Surrogate-model predictions

Ta5Si3(110) covered by Nb5Ge3(110) | estimated r2SCAN+rVV10 | work of separation: 5.84 J/m²
MgO2H2(0001) covered by AgInSe2(103) | estimated r2SCAN+rVV10 | work of separation: 0.23 J/m²
Tc(0001) covered by W5Si3(110) | estimated r2SCAN+rVV10 | work of separation: 5.18 J/m²
SrPd2(100) covered by PtSb(10-10) | estimated r2SCAN+rVV10 | work of separation: 2.04 J/m²
Pm-3m NbO(100) on P63/mmc ZrNi3(10-10) | estimated r2SCAN+rVV10 | work of separation: 4.27 J/m²
CdCN2(01-12) covered by TmIn3(100) | estimated r2SCAN+rVV10 (remark: this method failed a lab check: work of separation) | work of separation: 1.1 J/m²
CaZrO3(010) covered by TiSi2(001) (Fddd) | estimated r2SCAN+rVV10 (remark: this method failed a lab check: work of separation) | work of separation: 1.52 J/m²
Zr3O(10-11) covered by Cd(10-11) | estimated r2SCAN+rVV10 | work of separation: 2.46 J/m²
BeTe(110) covered by Ti2InN(0001) | estimated r2SCAN+rVV10 (remark: this method failed a lab check: work of separation) | work of separation: 2.2 J/m²
Ba2PCl(0001) covered by ScRh3(111) | estimated r2SCAN+rVV10 (remark: this method failed a lab check: work of separation) | work of separation: 0.77 J/m²
HoRh(111) covered by PtSn2(111) | estimated r2SCAN+rVV10 | work of separation: 2.91 J/m²
Ag2BaSnS4(100) covered by Zr5Si3(0001) | estimated r2SCAN+rVV10 (remark: this method failed a lab check: work of separation) | work of separation: 2.46 J/m²
Ta4N5(001) covered by LaH2(110) | estimated r2SCAN+rVV10 | work of separation: 1.75 J/m²
W(110) on WO3(010) (monoclinic tungsten trioxide structure) | estimated r2SCAN+rVV10 (remark: this method failed a lab check: a work of adhesion's change between two substrates) | work of separation: 1.86 J/m²
P63/mmc Ru(0001) on Ibam SiS2(110) | estimated r2SCAN+rVV10 (remark: this method failed a lab check: work of separation) | work of separation: 1.38 J/m²
Ca(100) covered by LiZn(100) | estimated r2SCAN+rVV10 | work of separation: 1.2 J/m²
Ge(100) covered by MgGeAs2(110) | estimated r2SCAN+rVV10 | work of separation: 1.08 J/m²
I4/mcm Zr2Ni(110) on P63mc GaN(10-10) | estimated r2SCAN+rVV10 (remark: this method failed a lab check: work of separation) | work of separation: 3.14 J/m²
ZnSb2O6(100) covered by V3Ge(100) | estimated r2SCAN+rVV10 (remark: this method failed a lab check: work of separation) | work of separation: 4.37 J/m²
V(110)–ScN(001) (rock salt structure) interface | estimated r2SCAN+rVV10 (remark: this method failed its lab check) | work of separation: 2.46 J/m²
P-6m2 WN(0001) on I23 Bi12GeO20(100) | estimated r2SCAN+rVV10 (remark: this method failed a lab check: work of separation) | work of separation: 2.69 J/m²
Ag2F(10-10) covered by TaN(11-20) (P-62m) | estimated r2SCAN+rVV10 | work of separation: 1.23 J/m²
RuO2(110) covered by Ta4AlC3(0001) | estimated r2SCAN+rVV10 | work of separation: 4.61 J/m²
Ag(111)–LiYF4(112) (scheelite structure) interface | estimated r2SCAN+rVV10 (remark: this method failed a lab check: a work of adhesion's change between two substrates) | work of separation: 0.37 J/m²
Na(110) covered by CuS2(110) | estimated r2SCAN+rVV10 | work of separation: 1.79 J/m²
Nb(110) on O-ended PtCoO2(0001) (delafossite structure) | estimated r2SCAN+rVV10 (remark: this method has passed no lab check, and failed one on pairs that react) | work of separation: 5.03 J/m²
Al(111)–MoO3(100) (molybdite structure) interface | estimated r2SCAN+rVV10 (remark: this method failed a lab check: a work of adhesion's change between two substrates) | work of separation: 2.31 J/m²
Fd-3m YNi2(100) on P63/mmc Hf(0001) | estimated r2SCAN+rVV10 | work of separation: 3.69 J/m²
MoO3(100) covered by ZnGeN2(010) | estimated r2SCAN+rVV10 | work of separation: 0.82 J/m²
NaI(110) covered by cubic HfO2(110) | estimated r2SCAN+rVV10 | work of separation: 0.77 J/m²
BaMg2P2(10-11) covered by TaNi3(010) | estimated r2SCAN+rVV10 (remark: this method failed a lab check: work of separation) | work of separation: 2.26 J/m²
Zr5Si3(0001) covered by Hf5Si3(0001) | estimated r2SCAN+rVV10 | work of separation: 4.6 J/m²